| Formula | Space group | Theory | Hole mass [m_e] |
|---|---|---|---|
| cubic K2Se | Fm-3m, No. 225 | ML-r2SCAN+rVV10 | 8.1 |
| rhombohedral B2F8FrNa | R-3, No. 148 | ML-DFT (r2SCAN) | 28.5 |
| rhombohedral BeGeO3 | R-3c, No. 167 | ML-DFT (r2SCAN) | 1.84 |
| KBiHgBr6 | P312 | ML-r2SCAN+rVV10 | 5.9 |
| triclinic AlAs6O24V3 | P1, No. 1 | ML-r2SCAN+U | 12.3 |
| orthorhombic As2O9U2 | Cmce, No. 64 | ML-r2SCAN+U | 10.9 |
| orthorhombic HoIn2O6Tb | Pmc21, No. 26 | ML-DFT (r2SCAN) | 2.38 |
| monoclinic Bi3MnNbO9 | P21, No. 4 | ML-DFT (r2SCAN) | 4.2 |
| triclinic BaF48Pd8Zn7 | P-1, No. 2 | ML-DFT (r2SCAN) | 12.5 |
| monoclinic F2H10O2P14Sb2 | P21/c, No. 14 | ML-r2SCAN+rVV10 | 1.93 |
| orthorhombic GeK2MgO4 | Pca21, No. 29 | ML-DFT (r2SCAN) | 10.3 |
| orthorhombic Ba3Ca3Mo2N8 | P212121, No. 19 | ML-DFT (r2SCAN) | 9.2 |
| tetragonal AsGa2LiSe2 | I-4m2, No. 119 | ML-DFT (r2SCAN) | 0.64 |
| BaBiCuSe3 | P21/m | ML-r2SCAN+rVV10 | 1.50 |
| triclinic C15H14FNO4 | P1, No. 1 | ML-r2SCAN+rVV10 | 11.8 |
| monoclinic Mg8O48Sr16U7W | Pm, No. 6 | ML-DFT (r2SCAN) | 4.8 |